Estimated by a model fitted to DFT

Formula & Space group & System & Functional & Migration barrier [eV] \\
\hline
AlAs (aluminum arsenide) & - & Re_i migration, q=-1 & ML-predicted HSE06 hybrid DFT & 1.42 \\
bixbyite yttrium oxide & #206 & Co_i migration, q=-1 & ML-r2SCAN meta-GGA & 1.22 \\
4H-silicon carbide & #186 & N_i migration, q=+1 & surrogate r2SCAN meta-GGA & 2.56 \\
corundum alumina & #167 & Nb_i migration, q=+1 & ML-predicted r2SCAN meta-GGA & 2.9 \\
rutile titanium dioxide & #136 & W_i migration, q=+2 & ML-r2SCAN meta-GGA & 1.95 \\
SiO2 & P3221 & Ga migration by the interstitial mechanism, α-quartz, charge 0 & ML-estimated HSE06 hybrid DFT & 0.55 \\
InP & F-43m & N migration by the interstitial mechanism, zinc-blende, charge -3 & surrogate r2SCAN meta-GGA & 1.7 \\
CaF2 & Fm-3m & Y migration by the vacancy mechanism, fluorite-type, on Ca's site, paired with a vacancy of Ca, charge -1 & ML-r2SCAN meta-GGA & 2.82 \\
GaAs (gallium arsenide) & - & As-vacancy-assisted migration of As-site O, q=0 & ML-estimated r2SCAN meta-GGA & 2.49 \\
AlN & P63mc & Mn migration by the interstitial mechanism, wurtzite, charge +3 & ML-estimated HSE06 hybrid DFT & 2.13 \\